{"formula": "MgHfN₂", "sg": "I4₁/amd, #141", "case": "at 300 K", "xc": "ML-DFT-r2SCAN", "phononic part of the thermal conductivity [W/m·K]": 16.7}
{"formula": "ZnHfN₂", "sg": "I4̄2d, #122", "case": "at 300 K", "xc": "ML-DFT-r2SCAN", "phononic part of the thermal conductivity [W/m·K]": 22.6}
{"formula": "YMoN₃", "sg": "C2/c, #15", "case": "at 300 K", "xc": "ML-DFT-r2SCAN", "phononic part of the thermal conductivity [W/m·K]": 6.0}
{"formula": "Li₃Sr₂TaN₄", "sg": "Pnnm, #58", "case": "at 300 K", "xc": "ML-DFT-r2SCAN", "phononic part of the thermal conductivity [W/m·K]": 2.48}
{"formula": "CaPtF6", "sg": "P-31c", "case": "at 300 K", "xc": "ML-DFT-r2SCAN", "phononic part of the thermal conductivity [W/m·K]": 1.81}
{"formula": "BiAsSeS₃", "sg": "P1, #1", "case": "at 300 K", "xc": "ML-r²SCAN+rVV10", "phononic part of the thermal conductivity [W/m·K]": 0.71}
{"formula": "ilmenite cobalt titanium trioxide", "case": "at 300 K", "xc": "ML-r²SCAN+U", "phononic part of the thermal conductivity [W/m·K]": 10.0}
{"formula": "Li₂CuP₂O₇ (lithium copper pyrophosphate)", "sg": "C2/c, #15", "case": "at 300 K", "xc": "ML-DFT-r2SCAN", "phononic part of the thermal conductivity [W/m·K]": 2.60}